Compound	Method	Remark	Result
ErPt3 on SiGe(001)	ML-DFT (r2SCAN)	-	interfacial energy σ -0.16 J/m^2
In0.8125Ga0.1875As/In0.1875Ga0.8125Sb on GaSb(001)	ML-HSE06 + spin-orbit coupling	this method failed a lab check	band offset CBM(In<sub>0.1875</sub>Ga<sub>0.8125</sub>Sb) − CBM(In<sub>0.8125</sub>Ga<sub>0.1875</sub>As) 0.79 eV